ML estimates (not simulated directly):

With ML-r²SCAN+rVV10 with HSE06 band edges, we obtain for tetragonal Ta2Si(112) on zircon-type ZrSiO4(100) (remark: this method failed a lab check) an electron injection barrier of 1.57 eV. Calculations on P63/mmc Tc(10-10) on F-43m SiC(110) with ML-r²SCAN+rVV10 with HSE06 band edges (remark: this method failed a lab check) yield an electron injection barrier of 0.61 eV. With ML-r²SCAN+rVV10 with HSE06 band edges, we obtain for cubic Ir(111) on cubic CaTe(100) (remark: this method failed a lab check) an electron injection barrier of 0.72 eV. Calculations on fcc Al(110) on orthorhombic Al4CO4(110) with ML-r²SCAN+rVV10 with HSE06 band edges (remark: this method failed a lab check) yield an electron injection barrier of 1.98 eV. With ML-r²SCAN+rVV10 with HSE06 band edges, we obtain for cubic NiMnSb(110) on trigonal GeO2(10-11) (remark: this method failed a lab check) an electron injection barrier of 1.19 eV. With ML-r²SCAN+rVV10 with HSE06 band edges, we obtain for hexagonal La(0001) on zinc-blende AlSb(110) (remark: this method failed a lab check) an electron injection barrier of 0.81 eV. Calculations on Pm-3n V3Ge(111) on Pmn21 Te2SO7(010) with ML-r²SCAN+rVV10 with HSE06 band edges (remark: this method failed a lab check) yield an electron injection barrier of 2.07 eV. Calculations on hexagonal Nd(0001) on tetragonal AlGaAs2(112) [zincblende (110)] with ML-r²SCAN+rVV10 with HSE06 band edges (remark: this method failed a lab check; 4f levels left out) yield an electron injection barrier of 0.76 eV. With ML-r²SCAN+rVV10 with HSE06 band edges, we obtain for cubic MgAu(110) on cubic ZnS(110) (remark: this method failed a lab check) an electron injection barrier of 1.41 eV. Calculations on Cmcm ScGe(010) on Pnma Sr2Ge(100) with ML-r²SCAN+rVV10 with HSE06 band edges (remark: this method failed a lab check) yield an electron injection barrier of 0.23 eV. Calculations on tetragonal Zr9S2(001) on tetragonal Sr4As2O(001) with ML-r²SCAN+rVV10 with HSE06 band edges (remark: this method failed a lab check) yield an electron injection barrier of 0.13 eV. With ML-r²SCAN+rVV10 with HSE06 band edges, we obtain for bcc K(110) on trigonal BiPO4(10-10) (remark: this method failed a lab check) an electron injection barrier of 1.37 eV.